Estimated by a model fitted to DFT

YRh2(100) (Fd-3m) on a CaO(100) (Fm-3m) substrate / ML-estimated r2SCAN+rVV10 (remark: this method failed a lab check: work of separation) / work of separation 1.1 J/m²
Ni(111) (Fm-3m) on a Gd2BiO2(101) (I4/mmm) substrate / ML-estimated r2SCAN+rVV10 / work of separation 1.9 J/m²
Cd(0001) on a TiSi-ended Ti5Si3(10−11) (Mn5Si3 structure) substrate / ML-estimated r2SCAN+rVV10 (remark: this method has passed no lab check, and failed one on pairs that react) / work of separation 2 J/m²
Pnma Ca2Si(100) on Pnma Mg2SiO4(100) / ML-estimated r2SCAN+rVV10 / work of separation 1.4 J/m²
V(110) (Im-3m) on a Mo2B(001) (I4/mcm) substrate / ML-estimated r2SCAN+rVV10 / work of separation 5.6 J/m²
Ag(111) on HfSi2(111) (C49 structure) / ML-estimated r2SCAN+rVV10 (remark: this method has passed no lab check, and failed one on pairs that react) / work of separation 2 J/m²
Ta3B2(100) (P4/mbm) on an Ir2P(110) (Fm-3m) substrate / ML-estimated r2SCAN+rVV10 / work of separation 4.9 J/m²
AgCoO2(0001) (P63/mmc) on a TiO2(110) (P42/mnm) substrate / ML-estimated r2SCAN+rVV10 / work of separation 0.9 J/m²